Formula & Symmetry & Case & Method & Remark & Result \\
\hline
Ti3Tc on amorphous Al2O3 & - & - & ML-DFT-r2SCAN & a learned potential made the glass; this method failed a lab check & effective metal work function 3.71 eV \\
Si3As2Se3 & P-1 & - & ML-r²SCAN+rVV10 & - & average electron effective mass 0.62 m_e \\
non-crystalline (In$_{2}$O$_{3}$)$_{0.424}$(Ga$_{2}$O$_{3}$)$_{0.176}$(SnO$_{2}$)$_{0.272}$(GeO$_{2}$)$_{0.128}$ & - & - & ML-DFT-r2SCAN & a learned potential made the glass & static relative permittivity 14.5 \\
AlPtMg & #216 & - & ML-r²SCAN+rVV10 & - & formation energy from the elements -0.79 eV atom⁻¹ \\
amorphous Sr54Sc25Al21 oxide & - & - & ML-DFT-r2SCAN & a learned potential made the glass & formation energy E$_{f}$ -3.18 eV atom⁻¹ \\
YB4 & Pnma & (011) surface & an ML model of the study of adsorption in HSE06 (starting from r²SCAN's structures) & - & HSE06 adsorption energy of O -2.44 eV \\
Ni$_{3}$P$_{4}$C$_{3}$O$_{16}$ & #2 & - & ML-r²SCAN+U and HSE06 & - & static k value 5.60 \\
Al$_{2}$Sr$_{2}$Te$_{5}$–4H-SiC interface & - & - & ML-r²SCAN with hybrid band edges & a learned potential made the glass; this method failed a lab check & E$_{c}$(insulator) - E$_{c}$(semiconductor) 0.54 eV \\
YNaTe$_{4}$O$_{10}$ & #133 & - & ML-DFT-r2SCAN & - & high-frequency relative permittivity 4.06 \\
Ho$_{2}$Si$_{4}$PdRu & #44 & - & ML-DFT-r2SCAN & - & Drude plasma frequency 3.52 eV \\
Sn$_{2}$CdBeAs$_{4}$ & #82 & substitutional carbon on the arsenic site & an ML model of the study of a defect (r²SCAN, against HSE06's band edges) & further charges may be stable & defect formation energy at mid-gap under the most favorable growth conditions 2.54 eV \\
ZrZn$_{2}$O$_{4}$ & #122 & (110) surface & ML-DFT-r2SCAN & - & surface energy γ 1.02 J m⁻² \\
HfCaN$_{2}$ & #129 & - & ML-DFT-r2SCAN & without LO-TO splitting & highest Γ-point phonon frequency 749 1/cm \\
Si2OTeF4 & P1 & - & ML-DFT-r2SCAN & - & m$_{h}$* 2.94 m_e \\
YB$_{2}$C & #55 & (110) surface & ML-DFT-r2SCAN & - & surface energy γ 1.90 J m⁻² \\
C16H13NO7Zn & P-1 & - & ML-r²SCAN+rVV10 & - & average electron effective mass 7.3 m_e \\
Ta$_{3}$InCdHgTl$_{2}$O$_{14}$ & #2 & - & ML-DFT-HSE06 & - & estimated energy gap 2.27 eV \\
C$_{13}$H$_{11}$BrO$_{5}$ & #2 & - & ML-DFT-r2SCAN & - & average electron effective mass 7.7 m_e \\
CuLi$_{2}$PO$_{4}$ & #31 & - & ML-r²SCAN0 & without LO-TO splitting & highest Γ-point phonon frequency 1075 1/cm \\
Al & #194 & single manganese impurity atom & ML-DFT-r2SCAN & - & enthalpy of dissolution of the solute from its elemental form -0.52 eV \\
Fe$_{6}$LaSi$_{6}$ & #191 & (20-21) surface & ML-DFT-r2SCAN & - & WF 3.92 eV \\
AlNiClO$_{6}$ & #102 & - & ML-DFT-r2SCAN & - & m$_{h}$* 4.3 m_e \\
K0.5Ag0.5TaO3/LaScO3 on PbSn0.5Ti0.5O3(001) & - & - & an ML model of a dielectric-dependent hybrid+SOC & this method failed a lab check & E$_{c}$(second layer) - E$_{c}$(first layer) 2.44 eV \\
largely disordered TaHf in contact with HfO$_{2}$ & - & - & ML-DFT-r2SCAN & a learned potential made the glass; this method failed a lab check & effective metal work function 3.60 eV \\